Machine-learning estimates, not calculations

At the surrogate r2SCAN meta-GGA level, carbon-vacancy-assisted migration of carbon-site arsenic in cubic SiC (space group F-43m, no. 216) (3C, charge state +1) shows a migration barrier of 5.93 eV. According to ML-HSE06 hybrid DFT, hafnium at the indium position adjacent to boron at the indium position in bixbyite In2O3 has a binding energy (positive if they attract) (B_In(0) + Hf_In(+1) → B_In–Hf_In(+1)) of 0.18 eV. At the ML-estimated HSE06 hybrid DFT level, scandium at the germanium position adjacent to scandium at the germanium position in α-quartz GeO2 (space group P3121, no. 152) shows a binding energy (positive if they attract) (between neutral defects) of 1.11 eV. According to ML-predicted HSE06 hybrid DFT, interstitial nickel adjacent to interstitial chlorine in wurtzite GaN has a binding energy (positive if they attract) (between neutral defects) of 0.62 eV. According to ML-estimated HSE06 hybrid DFT, selenium at the nitrogen position adjacent to lithium at the aluminum position in wurtzite AlN (space group P63mc, no. 186) has a binding energy (positive if they attract) (Li_Al(0) + Se_N(+1) → Li_Al–Se_N(+1)) of 2.27 eV. According to ML-HSE06 hybrid DFT, a silicon interstitial adjacent to substitutional palladium in diamond cubic Si (remark: shallow levels aren't counted) has a transition level above valence band (+2/+1) of 0.15 eV. At the surrogate HSE06 hybrid DFT level, Ta migration by the interstitial mechanism in LaAlO3 (space group R-3c) (rhombohedral, charge +2) shows a migration barrier of 1.87 eV. At the estimated HSE06 hybrid DFT level, B on Al's site next to Ga on Al's site in alpha-Al2O3 (space group R-3c) shows a binding energy (positive if they attract) (B_Al(-2) + Ga_Al(0) → B_Al–Ga_Al(-2)) of 0.84 eV. According to estimated r2SCAN meta-GGA, Cl_i diffusion in tetragonal ZrO2 (space group P42/nmc, no. 137) (tetragonal, charge state +3) has a migration barrier of 1.56 eV. According to ML-estimated HSE06 hybrid DFT, lithium at the hafnium position adjacent to aluminum at the hafnium position in polar orthorhombic HfO2 (space group Pca21, no. 29) has a binding energy (positive if they attract) (Al_Hf(-1) + Li_Hf(-3) → Al_Hf–Li_Hf(-4)) of -0.11 eV. At the ML-HSE06 hybrid DFT level, tantalum at the boron position adjacent to antimony at the boron position in cubic BN (space group F-43m, no. 216) shows a binding energy (positive if they attract) (Sb_B(0) + Ta_B(0) → Sb_B–Ta_B(0)) of 1.48 eV. According to estimated HSE06 hybrid DFT, Hf on Zr's site next to In on Zr's site in ZrSiO4 (space group I41/amd) (remark: shallow levels aren't counted) has a transition level below conduction band (-1/-2) of 0.04 eV. According to ML-estimated HSE06 hybrid DFT, interstitial vanadium adjacent to tellurium at the oxygen position in quartz (SiO2) (space group P3221, no. 154) has a binding energy (positive if they attract) (Fermi level at the conduction band's bottom) of 1.09 eV. According to surrogate HSE06 hybrid DFT, titanium at the tungsten position adjacent to lithium at the tungsten position in 2H-WSe2 (remark: shallow levels aren't counted) has a transition level above valence band (-1/-2) of 0.84 eV. According to ML-estimated HSE06 hybrid DFT, zirconium at the aluminum position adjacent to molybdenum at the aluminum position in zinc-blende AlAs (space group F-43m, no. 216) (remark: shallow levels aren't counted) has a transition level above valence band (0/-1) of 1.95 eV. According to ML-HSE06 hybrid DFT, B on Ga's site next to C on Ga's site in zinc-blende GaP (space group F-43m) (remark: shallow levels aren't counted) has a transition level above valence band (+1/0) of 1.53 eV.